cubic Ge₅O₈ in F4̄3m / ML-r²SCAN+U (remark: without LO-TO splitting) / maximum zone-center phonon frequency (no LO-TO splitting): 853 cm⁻¹
Na6MgF8 in R-3 / ML-r²SCAN (remark: without LO-TO splitting) / maximum zone-center phonon frequency (no LO-TO splitting): 460 cm⁻¹
triclinic Sm₃Mg₂Fe₉Sb₂O₂₄ in P1 / ML-r²SCANh (remark: without LO-TO splitting) / maximum zone-center phonon frequency (no LO-TO splitting): 709 cm⁻¹
tetragonal Ba₅Au₂O₈ in I4/mmm / ML-r²SCAN (remark: without LO-TO splitting) / maximum zone-center phonon frequency (no LO-TO splitting): 569 cm⁻¹